- bilayer BiAsS3: ML-r²SCAN+rVV10 (remark: this method failed a lab check) work of separation 0.277 J/m²
- bilayer of GaSe₃: ML-r²SCAN+rVV10 (remark: this method failed a lab check) work of separation 0.290 J/m²
- bilayer HfBr: ML-r²SCAN+rVV10 (remark: this method failed a lab check) work of separation 0.288 J/m²
- bilayer of TaTcTe₄: ML-r²SCAN+rVV10 (remark: this method failed a lab check) work of separation 0.346 J/m²
- bilayer of LuSe₃: ML-r²SCAN+rVV10 (remark: this method failed a lab check) work of separation 0.385 J/m²
- bilayer of Ni(OH)₂(H₂O): ML-r²SCAN+rVV10 (remark: this method failed a lab check) work of separation 0.717 J/m²
- bilayer of LaAs₂S: ML-r²SCAN+rVV10 (remark: this method failed a lab check) work of separation 0.372 J/m²
- bilayer Ag2BrF(H2O): ML-r²SCAN+rVV10 (remark: this method failed a lab check) work of separation 0.571 J/m²
- bilayer of Zn(OH)₂: ML-r²SCAN+rVV10 (remark: this method failed a lab check) work of separation 0.530 J/m²
- bilayer of InSeI: ML-r²SCAN+rVV10 (remark: this method failed a lab check) work of separation 0.205 J/m²
- bilayer of ScCl₂: ML-r²SCAN+rVV10 (remark: this method failed a lab check) work of separation 0.191 J/m²
- bilayer of AgCTeO₃F₃: ML-r²SCAN+rVV10 (remark: this method failed a lab check) work of separation 0.280 J/m²
- bilayer of Zr₆AuTe₆: ML-r²SCAN+rVV10 (remark: this method failed a lab check) work of separation 0.419 J/m²
- bilayer of LaHBr₂: ML-r²SCAN+rVV10 (remark: this method failed a lab check) work of separation 0.212 J/m²
- bilayer of SiTe₂: ML-r²SCAN+rVV10 (remark: this method failed a lab check) work of separation 0.296 J/m²
- bilayer of Bi₂SO₆: ML-r²SCAN+rVV10 (remark: this method failed a lab check) work of separation 0.433 J/m²